{"compound": "Ca3Fe2Ni6Ge3N5", "space_group": "Cmcm", "system": "(011) surface", "method": "ML-RPBE", "adsorption energy of O by RPBE [eV]": -0.30}